crystal  theory  remark  electron barrier height [eV]
cubic ScPt3(110)/CdSb-type ZnAs(001) stack  ML-r2SCAN+rVV10 with HSE06 band edges  this method failed a lab check  0.78
orthorhombic NiSi(001)/trigonal Sm2O2S(01-11) stack  ML-r2SCAN+rVV10 with HSE06 band edges  this method failed a lab check; 4f levels left out  1.06
fcc Cu(100)/orthorhombic AlInN2(100) [wurtzite (11-20)] stack  ML-r2SCAN+rVV10 with HSE06 band edges  this method failed a lab check  0.85
tetragonal TaO2(100)/double perovskite Ca3WO6(010) stack  ML-r2SCAN+rVV10 with HSE06 band edges  this method failed a lab check  0.35
α-Al(100)/rhombohedral CuInO2(01-12) stack  ML-r2SCAN+rVV10 with HSE06 band edges  this method failed a lab check  0.13
rock-salt TbAs(100)/tetragonal AlInP2(100) [zincblende (110)] stack  ML-r2SCAN+rVV10 with HSE06 band edges  this method failed a lab check; 4f levels left out  1.11
α-Al(110)/cubic Cu3NbSe4(110) stack  ML-r2SCAN+rVV10 with HSE06 band edges  this method failed a lab check  0.78
I41md NbP(001) on P21/m Bi2In4S9(001)  ML-r2SCAN+rVV10 with HSE06 band edges  this method failed a lab check  0.50